{"formula": "orthorhombic NbBeSi (112)", "sg": "Immm", "xc": "ML-r2SCAN", "surface energy per unit area [J/m2]": 1.92}
{"formula": "tetragonal FeMg2Ge (111)", "sg": "P42/mnm", "xc": "ML-r2SCAN", "surface energy per unit area [J/m2]": 1.01}
{"formula": "tetragonal Cu3GaTe4 (103)", "sg": "I-42m", "xc": "ML-RPBE", "surface energy per unit area [J/m2]": 0.25}
{"formula": "Al3C2", "sg": "C2/m", "case": "(001) surface", "xc": "ML-r2SCAN", "surface energy per unit area [J/m2]": 1.27}
{"formula": "trigonal Y2MnCuC (21-30)", "sg": "P3m1", "xc": "ML-r2SCAN", "surface energy per unit area [J/m2]": 1.37}
{"formula": "orthorhombic MgZn7TeO7 (001)", "sg": "Pcca", "xc": "ML-r2SCAN", "surface energy per unit area [J/m2]": 0.61}
{"formula": "monoclinic Nd2Y3Te6 (131)", "sg": "C2/m", "xc": "ML-r2SCAN+rVV10", "surface energy per unit area [J/m2]": 0.54}
{"formula": "ScPtCu4", "sg": "F-43m", "case": "(110) surface", "xc": "ML-r2SCAN+rVV10", "surface energy per unit area [J/m2]": 2.08}
{"formula": "Mg4Al2Si2O11", "sg": "R-3c", "case": "(01-12) surface", "xc": "ML-r2SCAN", "surface energy per unit area [J/m2]": 1.52}
{"formula": "AlScTeO6", "sg": "P-31c", "case": "(11-24) surface", "xc": "ML-r2SCAN", "surface energy per unit area [J/m2]": 1.48}
{"formula": "Li2In2AlNb5", "sg": "C2", "case": "(110) surface", "xc": "ML-r2SCAN", "surface energy per unit area [J/m2]": 1.51}
{"formula": "monoclinic HfZrW4O14 (001)", "sg": "C2/c", "xc": "ML-r2SCAN+rVV10", "surface energy per unit area [J/m2]": 1.24}